formula  space group  theory  spectral reflectance R(λ) at 650 nm [%]
Hf3Ta3Pd2N2  No. 164  ML-r2SCAN meta-GGA  55.3
GeAs2Se  No. 156  ML-r²SCAN+rVV10  44.7
Hf6ZnIn  No. 123  ML-r2SCAN meta-GGA  62.7
Ca20InGa20As3  No. 20  ML-r2SCAN meta-GGA  53.6
BaAu2ZnGa  No. 119  ML-r2SCAN meta-GGA  65.7
La2Ni3Al4Sn  No. 115  ML-r2SCAN meta-GGA  51.4
Cu5AgRh4  No. 123  ML-r2SCAN meta-GGA  69.0
Y6Ga2CuAg3  No. 123  ML-r2SCAN meta-GGA  51.9
Zr6Ta3AgSn2W  No. 164  ML-r2SCAN meta-GGA  54.8
HfAg3Y9  No. 12  ML-r2SCAN meta-GGA  55.5
C4Ni5In  No. 123  ML-r2SCAN meta-GGA  53.0
Al8Zn4Ni15Au3  No. 1  ML-r2SCAN meta-GGA  59.8
WCu12Au3  No. 123  ML-r2SCAN meta-GGA  70.6
Ba2TaNbO6  No. 225  ML-r²SCAN+rVV10  43.8
Ti3Mn2Al  F222  ML-r2SCAN meta-GGA  56.4
Mg5AgIn2  No. 139  ML-r2SCAN meta-GGA  85.9